amorphous Co83Ta8Ge9
functional: ML-r²SCAN
remark: a learned potential made the glass; the modulus is about 15% above a fully relaxed glass's
modulus of elasticity: 155 GPa

double-layer PtSe
functional: ML-r²SCAN+rVV10
remark: this method failed a lab check
interfacial work of separation: 0.58 J/m2

CuO3Rb (space group Cmc21, no. 36)
functional: ML-r²SCAN+U
incompressibility: 28 GPa

non-crystalline AlSiScOx (Al:Si:Sc = 46:27:27)
functional: ML-r²SCAN
remark: a learned potential made the glass
formation energy per atom (ΔEf): -3.2 eV atom⁻¹

LuEr3S6 (space group P21/m)
functional: ML-HSE06
remark: 4f levels left out
estimated bandgap energy: 1.8 eV

β-Al0.25In0.5Ga1.25O3/β-AlIn0.5Ga0.5O3 heterojunction, coherently strained to (−201)-oriented β-Al0.5Ga1.5O3
functional: an ML model of a dielectric-dependent hybrid + SOC
remark: this method failed a lab check
electron barrier from β-Al0.25In0.5Ga1.25O3 into β-AlIn0.5Ga0.5O3: 0.3 eV

(100) CaGe2P2 surface (space group P42mc, no. 105)
functional: ML-r²SCAN+rVV10
surface energy γ: 0.8 J/m2

non-crystalline Ge–Sb–Te–S (24 at.% Ge, 7 at.% Sb, 10 at.% Te and 59 at.% S)
functional: ML-r²SCAN+D3
remark: a learned potential made the glass
formation energy per atom (ΔEf): -0.2 eV atom⁻¹